Estimates from a network trained on simulations for known or invented materials (not simulated directly):

[ML-r2SCAN with HSE06 band edges] tetragonal AgCu2S4Sb (I-42m, no. 121), H interstitial (H_i), in the growth that favours it most (remark: further charges may be stable): formation energy with Fermi level in mid gap = 1.25 eV
[ML-r2SCAN with HSE06 band edges] trigonal GaPO4 (gallium phosphate) (P3121, no. 152), Cu-on-O substitution (Cu_O), in the growth that favours it most (remark: further charges may be stable): formation energy with Fermi level in mid gap = 2.23 eV
[ML-r2SCAN with HSE06 band edges] monoclinic N3Sr2V (C2/c, no. 15), Si-on-N substitution (Si_N), in the growth that favours it most (remark: further charges may be stable): formation energy with Fermi level in mid gap = 2.78 eV
[ML-r2SCAN with HSE06 band edges] BaCrO4 (I41/a), Mg on O's site, in the growth that favours it most (remark: further charges may be stable): formation energy with Fermi level in mid gap = 1.69 eV
[ML-r2SCAN+rVV10 with HSE06 band edges] cubic Mg3S4Zn (P-43m, no. 215), Zn on the S site (Zn_S), in the growth that favours it most (remark: further charges may be stable): formation energy with Fermi level in mid gap = 2.99 eV
[an ML model of the study of a defect (r2SCAN, against HSE06's band edges)] tetragonal O12Si5Sn2 (I-42m, no. 121), H interstitial (H_i) (remark: further charges may be stable): defect's formation energy in mid-gap, under the growth that favours it = 1.49 eV
[ML-r2SCAN with HSE06 band edges] cubic Sc2W3O12 (scandium tungstate) (P213, no. 198), interstitial O (O_i), in the growth that favours it most (remark: further charges may be stable): formation energy with Fermi level in mid gap = 2.16 eV
[ML-r2SCAN+rVV10 with HSE06 band edges] CaCdZn2Te4 (P-31m), Te vacancy, in the growth that favours it most (remark: further charges may be stable): formation energy with Fermi level in mid gap = 1.75 eV
[an ML model of the study of a defect (r2SCAN+rVV10, against HSE06's band edges)] PdO2 (P-3m1), N on O's site (remark: further charges may be stable): defect's formation energy in mid-gap, under the growth that favours it = 4.25 eV
[ML-r2SCAN with HSE06 band edges] Rh2Ge3Se3 (R-3), As on Se's site, in the growth that favours it most (remark: further charges may be stable): formation energy with Fermi level in mid gap = -0.23 eV
[an ML model of the study of a defect (r2SCAN+rVV10, against HSE06's band edges)] K2Na3F5 (C2/m), interstitial H (remark: further charges may be stable): defect's formation energy in mid-gap, under the growth that favours it = 1.40 eV
[ML-r2SCAN+rVV10 with HSE06 band edges] monoclinic Ba2S4Ti (P21/m, no. 11), Cl-on-S substitution (Cl_S), in the growth that favours it most (remark: further charges may be stable): formation energy with Fermi level in mid gap = 0.71 eV